| Crystal | Symmetry | Theory | Remark | Result |
|---|---|---|---|---|
| Na2NiN | P-3m1 | ML-r²SCAN | - | plasma frequency 4.22 eV |
| amorphous Al2O3 with a crystalline RhYN2 metal gate | - | ML-r²SCAN | a learned potential made the glass; this method failed a lab check | effective work function (EWF) 3.75 eV |
| Sc3Hf4Ir4Pt3Sb7 | R3m, no. 160 | ML-r²SCAN | - | modulus of elasticity in shear 69 GPa |
| Ca8As2S5 | C2/m | ML-r²SCAN | - | compression modulus 49.8 GPa |
| Al-La-O glass (cation ratio Al:La = 96:4) | - | ML-r2SCAN with HSE06's shift | a learned potential made the glass; this method failed a lab check | estimated optical gap E_opt from Tauc extrapolation 6.13 eV |
| LaTaB4 (10-11) | P6/mmm, no. 191 | ML-r²SCAN | - | E_surf 2.01 J/m^2 |
| TiCdCu2Si16Se20S16 (001) | P4/nmm, no. 129 | ML-r²SCAN | - | E_surf 0.07 J/m^2 |
| NiS(11-20) [R3m] on a MgGeN2(010) [Pna2_1] substrate | - | ML-r2SCAN+rVV10 with HSE06 band edges | this method failed a lab check | electron Schottky barrier 2.01 eV |